{"formula": "Mo1 Ra2 Se1 Te5", "sg": "#38", "xc": "ML-HSE06 hybrid DFT", "predicted bandgap [eV]": 0.0}
{"formula": "Sb1 Sn2 Te2", "sg": "#166", "xc": "ML-HSE06 hybrid DFT", "predicted bandgap [eV]": 0.0}
{"formula": "Ca1 F15 Fe1 Fr5 Mn2", "sg": "#14", "xc": "ML-HSE06 hybrid DFT", "predicted bandgap [eV]": 3.0}
{"formula": "Co1 O4 Pd1 Rb2", "sg": "#38", "xc": "ML-HSE06 hybrid DFT", "predicted bandgap [eV]": 2.3}
{"formula": "Ba4 Ge1 S2", "sg": "#88", "xc": "ML-HSE06 hybrid DFT", "predicted bandgap [eV]": 0.5}
{"formula": "arsenopyrite-type RuSbS", "xc": "ML-DD-RSH-CAM with spin-orbit coupling", "predicted bandgap [eV]": 1.4}
{"formula": "C6H8Cl2AgP4", "sg": "#2", "xc": "ML-HSE06 hybrid DFT", "predicted bandgap [eV]": 3.8}
{"formula": "Ge2 O9 Sr3 Ti1", "sg": "#164", "xc": "ML-HSE06 hybrid DFT", "predicted bandgap [eV]": 3.9}
{"formula": "Ba1 Li2 Sb2 Zn1", "sg": "#12", "xc": "ML-HSE06 hybrid DFT", "predicted bandgap [eV]": 0.7}
{"formula": "As4 Ca2 Li4 Ti1", "sg": "#36", "xc": "ML-HSE06 hybrid DFT", "predicted bandgap [eV]": 1.5}
{"formula": "Ca1 Mn1 O5 Si1", "sg": "#15", "xc": "ML-HSE06 hybrid DFT", "predicted bandgap [eV]": 3.1}
{"formula": "C14H10ClN3O", "sg": "#2", "xc": "ML-HSE06 hybrid DFT", "predicted bandgap [eV]": 3.4}